# Surrogate-model predictions

RuSc/amorphous Al2O3 interface, with 7 O/nm² at the interface by ML-r2SCAN meta-GGA (remark: a learned potential made the glass; this method failed a lab check) => effective work function 3.89 eV
Fe5Ga2Si (312) (P4/mmm) by ML-r2SCAN meta-GGA => vacuum work function 4.34 eV
amorphous B2O3 on 3C-SiC by ML-r²SCAN with hybrid band edges (remark: a learned potential made the glass; this method failed a lab check) => electron tunneling barrier 4.24 eV
LaV6Cu7 (001) (C2/m) by ML-RPBE => E_ads(O) from RPBE -1.14 eV
amorphous B2Ba2O5 on InGaAs2 by ML-r²SCAN with hybrid band edges (remark: a learned potential made the glass; this method failed a lab check) => electron tunneling barrier 2.87 eV
Pd2Cu (010) (C2/m) by ML-r²SCAN+rVV10 => surface energy σ 2.08 J/m²
AuAl2(111)/monolayer ZrSe2 junction by ML-r²SCAN+rVV10 with HSE06 band edges (remark: this method failed a lab check) => φBn 0.25 eV
CaMg4ZnN4 (P6_3/mmc) by ML-r2SCAN meta-GGA => E_form -0.80 eV per atom
face-centered cubic Rh, single silicon impurity atom by ML-r2SCAN meta-GGA => solution energy relative to the elemental solute -1.57 eV
PrAuAsP (Pnma) by ML-r²SCAN+rVV10 => elastic shear modulus 46.0 GPa
K(110)/AlF3(01−12) by ML-r²SCAN+rVV10 (remark: this method failed a lab check) => interfacial cleavage energy 0.70 J/m²
Fm-3m GeTe(110) on P-3m1 ZrSe2(0001) by ML-r²SCAN+rVV10 (remark: this method failed a lab check) => work of separation (WoS) 0.32 J/m²
Al2InGa3HgSe9 (P4/mbm) by ML-r2SCAN meta-GGA => ε_elec from r2SCAN 6.76
GaIr3 (211) (Pm-3m) by ML-r2SCAN meta-GGA => surface energy σ 2.14 J/m²
amorphous SiO2/HfO2 with an oxide layer of 75% Sc and 25% Zr by ML-r2SCAN meta-GGA (remark: a learned potential made the glass; this method failed a lab check; the HfO2 is largely crystalline) => shift in threshold voltage -0.099 V
non-crystalline HfO2-Al2O3-ZrO2-La2O3 (molar ratio 58:19.8:18.5:3.7) by ML-r²SCAN with HSE06's shift (remark: a learned potential made the glass; this method failed a lab check) => predicted optical band gap Eg from the Tauc plot 5.51 eV